{"compound": "Dy2S3 (dysprosium(III) sulfide)", "space_group": "R-3c", "method": "ML-DFT (r2SCAN)", "remark": "without LO-TO splitting", "highest zone-center phonon [cm⁻¹]": 326}
{"compound": "sodium chromium iridium sulfide Na4CrIr3S8", "space_group": "R-3m", "system": "(10-11) facet", "method": "ML-DFT (r2SCAN)", "surface energy [J/m²]": 0.79}
{"compound": "calcium magnesium oxide Ca3MgO4", "space_group": "R32", "method": "ML-DFT (r2SCAN)", "mean linear thermal expansion at 300 K [ppm/K]": 12.9}
{"compound": "titanium copper nitride Ti4Cu2N", "space_group": "Fd-3m", "system": "(110) facet", "method": "ML-r²SCAN+rVV10", "work function [eV]": 3.73}
{"compound": "Ni-Rh-Pd compound NiRhPd4", "space_group": "C2/m", "system": "(101) facet", "method": "ML-DFT (r2SCAN)", "work function [eV]": 4.94}
{"compound": "yttrium nickel titanium arsenide Y4NiTi2As7", "space_group": "P4_2/mmc", "method": "ML-DFT (PBEsol)", "bulk modulus [GPa]": 94}
{"compound": "CsTi6Sn2Ge4SCl4", "space_group": "P4/mmm", "method": "ML-DFT (r2SCAN)", "bulk modulus [GPa]": 46.7}
{"compound": "LaOBr(001) (matlockite structure) covered by Ag(111)", "method": "ML-r²SCAN+rVV10 with HSE06 band edges", "electron barrier [eV]": 1.36}